1. C$_{14}$H$_{20}$VPdN$_{4}$O$_{12}$ ($\bar{1}$11) surface (space group P$\bar{1}$, no. 2), from the bulk band edges: ML-r²SCAN+rVV10 ionization energy 5.41 eV